Estimates from a network trained on simulations for real and hypothetical materials (not simulated directly).

Crystal & Symmetry & Method & Surface energy [J/m2] \\
\hline
(01$\bar{1}$5) Ca$_6$Y$_{12}$Ta$_4$As$_2$N$_3$ surface & R3m, no. 160 & ML-r²SCAN+rVV10 & 1.06 \\